Estimated by a model fitted to DFT

With surrogate r2SCAN+rVV10, we obtain for Pnma PtSi(100) on F-43m GaSb(100) (remark: this method failed a lab check: work of separation) a W_sep of 1.9 J/m².
With surrogate r2SCAN+rVV10, we obtain for KAuO₂(001) grown on Bi₂O₃(010) a W_sep of 0.25 J/m².
With surrogate r2SCAN+rVV10, we obtain for trigonal SiO₂(011̄1) grown on RbCaF₃(100) a W_sep of 1.68 J/m².
Calculations on CuBS₂(101) grown on SrCaSn(100) with surrogate r2SCAN+rVV10 yield a W_sep of 1.45 J/m².
With surrogate r2SCAN+rVV10, we obtain for Pd₄S(100) grown on Cu₂SiS₃(010) (remark: this method failed a lab check: work of separation) a W_sep of 2.02 J/m².
Calculations on Ir(001) on top of Ti-terminated Ti₃SiC₂(0001) with surrogate r2SCAN+rVV10 (remark: this method has passed no lab check, and failed one on pairs that react) yield a W_sep of 6.81 J/m².
Calculations on Pm-3m BaZrO3(100) on Fm-3m GeTe(111) with surrogate r2SCAN+rVV10 yield a W_sep of 0.76 J/m².
Calculations on Zr(101̄1) grown on TiO₂(100) [P4₂/mnm] with surrogate r2SCAN+rVV10 (remark: this method failed a lab check: work of separation) yield a W_sep of 3.01 J/m².
Calculations on FePt(100) grown on RuO₂(110) with surrogate r2SCAN+rVV10 yield a W_sep of 2.76 J/m².
With surrogate r2SCAN+rVV10, we obtain for Fm-3m Ir2P(100) on Pm-3m ZrRh3(100) a W_sep of 6.47 J/m².
With surrogate r2SCAN+rVV10, we obtain for PbClF(001) grown on SnF₄(001) a W_sep of 0.29 J/m².
With surrogate r2SCAN+rVV10, we obtain for C2/c Y2SiO5(11-1) on P-3m1 CaMg2Bi2(0001) a W_sep of 1.16 J/m².
Calculations on Cu₃Au(110) grown on CuAlTe₂(110) with surrogate r2SCAN+rVV10 (remark: this method failed a lab check: work of separation) yield a W_sep of 1.39 J/m².
Calculations on Pd₂Si(0001) grown on ZrIr₃(111) with surrogate r2SCAN+rVV10 yield a W_sep of 3.82 J/m².
Calculations on Pnma Ca2Si(100) on P21/m HfS3(001) with surrogate r2SCAN+rVV10 yield a W_sep of 1.16 J/m².
With surrogate r2SCAN+rVV10, we obtain for Os(0001) on top of Sn-terminated Ti₂SnC(0001) (remark: this method has passed no lab check, and failed one on pairs that react) a W_sep of 3.67 J/m².
With surrogate r2SCAN+rVV10, we obtain for I4/mmm TaNi2(001) on P-3m1 MgCl2(0001) (remark: this method failed a lab check: work of separation) a W_sep of 0.4 J/m².
Calculations on Fd-3m Ge(100) on F-43m AlP(100) with surrogate r2SCAN+rVV10 yield a W_sep of 1.58 J/m².
With surrogate r2SCAN+rVV10, we obtain for P-6m2 NbN(10-10) on C2/m BiSe2(100) (remark: this method failed a lab check: work of separation) a W_sep of 0.53 J/m².
With surrogate r2SCAN+rVV10, we obtain for SnNb₂O₆(100) grown on CaPtF₆(011̄2) a W_sep of 0.25 J/m².
Calculations on P63/mmc Cd(10-10) on Pnma CaZrO3(010) with surrogate r2SCAN+rVV10 (remark: this method failed a lab check: work of separation) yield a W_sep of 0.83 J/m².
With surrogate r2SCAN+rVV10, we obtain for TiO₂(100) [P4₂/mnm] grown on K₂Se₃(110) a W_sep of 0.35 J/m².
With surrogate r2SCAN+rVV10, we obtain for Ir₂P(111) grown on ZrSiO₄(100) (remark: this method failed a lab check: work of separation) a W_sep of 0.92 J/m².
With surrogate r2SCAN+rVV10, we obtain for LaCd(100) grown on Gd₃BiO₃(001) (remark: this method failed a lab check: work of separation) a W_sep of 2.16 J/m².